compound & space group & functional & reflectance below the gap \\
\hline
ordered CsAgTe$_{7.5}$S$_{1.5}$Ru$_{4}$ & P2$_{1}$2$_{1}$2$_{1}$ & ML-r²SCAN and r²SCAN+rVV10 & 0.340 \\